Surrogate-model predictions (not simulated directly):

[ML-r2SCAN meta-GGA] MoCa2C2 (100) (space group Cmcm, #63): vacuum work function = 2.8 eV
[ML-r2SCAN meta-GGA] AgPd2Te2 (space group Pmma, #51): estimated bandgap energy = 0.0 eV